According to ML-r²SCAN, Sr<sub>4</sub>CaErNbTeO<sub>12</sub> in Imm2, No. 44 has a CBM effective mass of 1.09 m_e.
At the ML-r²SCAN level, the (061) surface of Ti5In3Co32SiNi15 in Cmcm shows a specific surface energy of 2.21 J/m².
At the ML-r²SCAN level, Zr<sub>6</sub>ZnFe<sub>4</sub>Ni<sub>6</sub> in I4/mmm, No. 139 shows an estimated band gap of 0.00 eV.
According to ML-r²SCAN, non-crystalline FeTaP (atomic ratio Fe:Ta:P = 70:5:25) (remark: a learned potential made the glass) has an energy of formation ΔE<sub>f</sub> of -0.17 eV per atom.